ML estimates (not simulated directly)

- tetragonal HfN5Sc4 (I4/m, tetragonal), (001) surface: ML-r2SCAN+rVV10 work function Φ 2.29 eV